Properties predicted by machine learning for real and hypothetical materials (not simulated directly):

ML-r²SCAN run on Cd5Mg4Si3As7P3 (P2/c, No. 13) finished: static k value = 18.5